Estimated by a model fitted to DFT

## hexagonal Sr (0001)/rhombohedral NaScO2 (10-14) stack
estimated r2SCAN+rVV10 results
remark: this method failed a lab check: work of separation
work of separation: 0.4 J/m²

## Fm-3m Cu(100) on Fm-3m Co2MnAl(100)
estimated r2SCAN+rVV10 results
work of separation: 3.3 J/m²

## cubic ThN (100)/rock-salt NbN (100) stack
estimated r2SCAN+rVV10 results
work of separation: 2 J/m²

## tetragonal TaO2 (110)/tetragonal Sn (101) stack
estimated r2SCAN+rVV10 results
work of separation: 1 J/m²

## tetragonal Mo5Ge3 (110)/monoclinic ScTaO4 (010) stack
estimated r2SCAN+rVV10 results
remark: this method failed a lab check: work of separation
work of separation: 1.2 J/m²

## body-centered cubic Ta (100)/SiC (100) [F-43m] stack
estimated r2SCAN+rVV10 results
remark: this method failed a lab check: work of separation
work of separation: 5.2 J/m²

## orthorhombic VB (010)/rhombohedral Ni3C (01-12) stack
estimated r2SCAN+rVV10 results
work of separation: 5.2 J/m²

## body-centered cubic K (111)/rhombohedral RbLaS2 (0001) stack
estimated r2SCAN+rVV10 results
remark: this method failed a lab check: work of separation
work of separation: 0.4 J/m²

## orthorhombic Cu2SnTe3 (010)/cubic NaBr (100) stack
estimated r2SCAN+rVV10 results
remark: this method failed a lab check: work of separation
work of separation: 0.2 J/m²

## Rh(001) on Mg-ended KMgF3(001) (cubic perovskite structure)
estimated r2SCAN+rVV10 results
remark: this method failed a lab check: a work of adhesion's change between two substrates
work of separation: 0.6 J/m²

## monoclinic Ni3Sn4 (001)/cubic SrF2 (110) stack
estimated r2SCAN+rVV10 results
remark: this method failed a lab check: work of separation
work of separation: 0.4 J/m²

## orthorhombic PtSi (100)/cubic YP (100) stack
estimated r2SCAN+rVV10 results
work of separation: 1.6 J/m²

## Al3Sc (111)–GaPO4 (01−12) interface
estimated r2SCAN+rVV10 results
remark: this method failed a lab check: a work of adhesion's change between two substrates
work of separation: 1.5 J/m²

## cubic LaRh2 (100)/hexagonal Nb4AlC3 (0001) stack
estimated r2SCAN+rVV10 results
work of separation: 3.9 J/m²

## hexagonal V2AlC (0001)/hexagonal TaB2 (10-11) stack
estimated r2SCAN+rVV10 results
work of separation: 4.6 J/m²

## orthorhombic Nb3B4 (001)/rhombohedral RbHoSe2 (10-11) stack
estimated r2SCAN+rVV10 results
remark: this method failed a lab check: work of separation
work of separation: 1.3 J/m²

## Pm-3n Nb3Ge(100) on P42/nmc HfO2(100)
estimated r2SCAN+rVV10 results
remark: this method failed a lab check: work of separation
work of separation: 2.6 J/m²

## Pm-3m ZrRh3(100) on P4/nmm ZrS(001)
estimated r2SCAN+rVV10 results
work of separation: 2.4 J/m²

## Fd-3m LaPt2(111) on Cmc21 Si2N2O(100)
estimated r2SCAN+rVV10 results
remark: this method failed a lab check: work of separation
work of separation: 4 J/m²

## P63/mmc Co(0001) on R-3 BiI3(0001)
estimated r2SCAN+rVV10 results
remark: this method failed a lab check: work of separation
work of separation: 0.9 J/m²

## Sb(0001) on MoC(10−11) (tungsten carbide structure)
estimated r2SCAN+rVV10 results
remark: this method has passed no lab check, and failed one on pairs that react
work of separation: 1.5 J/m²

## tetragonal PaAs2 (001)/hexagonal Ti (0001) stack
estimated r2SCAN+rVV10 results
work of separation: 3.1 J/m²

## hexagonal Hf (10-10)/cubic Ta3Al2C (100) stack
estimated r2SCAN+rVV10 results
work of separation: 4.8 J/m²

## P21/m TaS3(10-1) on I-42d CuGaSe2(101)
estimated r2SCAN+rVV10 results
remark: this method failed a lab check: work of separation
work of separation: 0.3 J/m²

## tetragonal AlGaAs2 (100) [zincblende (110)]/B1 MgO (100) stack
estimated r2SCAN+rVV10 results
work of separation: 0.5 J/m²

## P-3m1 CaMg2N2(0001) on C2/m MnPS3(001)
estimated r2SCAN+rVV10 results
work of separation: 0.6 J/m²

## TiSi2 (021) [Cmcm]/hexagonal YB2 (11-20) stack
estimated r2SCAN+rVV10 results
work of separation: 2.4 J/m²

## I4/mmm Y2BiO2(001) on C2/m Pt3Si(110)
estimated r2SCAN+rVV10 results
work of separation: 3.3 J/m²

## W(110) on Ti-ended Ti2GaC(0001) (211 MAX structure)
estimated r2SCAN+rVV10 results
remark: this method has passed no lab check, and failed one on pairs that react
work of separation: 5.7 J/m²

## hexagonal Re (10-10)/hexagonal TaB2 (10-11) stack
estimated r2SCAN+rVV10 results
work of separation: 4.3 J/m²

## cubic SrHg (100)/tetragonal InGaAs2 (100) [zincblende (110)] stack
estimated r2SCAN+rVV10 results
remark: this method failed a lab check: work of separation
work of separation: 1.5 J/m²

## cubic CuBr (110)/orthorhombic P (010) stack
estimated r2SCAN+rVV10 results
work of separation: 0.5 J/m²